Properties predicted by machine learning (not first-principles results).

[an ML model of a dielectric-dependent hybrid with spin–orbit coupling] β-AlxIn1−xGaO3 (x = 0.75)/β-(AlxGa1−x)2O3 (x = 0.375) heterojunction (substrate: β-AlGaO3(−201)) (remark: this method failed a lab check): conduction band step from β-Al0.75In0.25GaO3 to β-Al0.75Ga1.25O3 = 0.12 eV
[an ML model of a dielectric-dependent hybrid with spin–orbit coupling] β-Al1.5In0.25Ga0.25O3/β-AlGaO3 heterojunction (substrate: β-Al0.25Ga1.75O3(010)) (remark: this method failed a lab check): conduction band step from β-Al1.5In0.25Ga0.25O3 to β-AlGaO3 = 0.14 eV
[an ML model of a dielectric-dependent hybrid with spin–orbit coupling] NaSbO3/AgTaxNb1−xO3 (x = 0.25) heterojunction (substrate: SrTiO3(001)) (remark: this method failed a lab check): conduction band step from NaSbO3 to AgTa0.25Nb0.75O3 = 0.59 eV
[an ML model of a dielectric-dependent hybrid with spin–orbit coupling] SrZrO3/Ba0.5Ca0.5Hf0.25Sn0.75O3 heterojunction (substrate: LaInO3(001)) (remark: this method failed a lab check): conduction band step from SrZrO3 to Ba0.5Ca0.5Hf0.25Sn0.75O3 = -1.24 eV
[an ML model of a dielectric-dependent hybrid with spin–orbit coupling] BaZrO3/BaTiO3 heterojunction (substrate: BaTiO3(001)) (remark: this method failed a lab check): conduction band step from BaZrO3 to BaTiO3 = -1.36 eV
[an ML model of a dielectric-dependent hybrid with spin–orbit coupling] β-AlxIn1−xGaO3 (x = 0.75)/β-(AlxGa1−x)2O3 (x = 0.75) heterojunction (substrate: β-Ga2O3(010)) (remark: this method failed a lab check): conduction band step from β-Al0.75In0.25GaO3 to β-Al1.5Ga0.5O3 = 0.95 eV
[an ML model of a dielectric-dependent hybrid with spin–orbit coupling] PbZrxTi1−xO3 (x = 0.25)/CaxPb1−xTiO3 (x = 0.5) heterojunction (substrate: KNbO3(001)) (remark: this method failed a lab check): conduction band step from PbZr0.25Ti0.75O3 to Ca0.5Pb0.5TiO3 = 0.14 eV
[an ML model of a dielectric-dependent hybrid with spin–orbit coupling] NaNbO3/LaScO3 heterojunction (substrate: SrTiO3(001)) (remark: this method failed a lab check): conduction band step from NaNbO3 to LaScO3 = 2.97 eV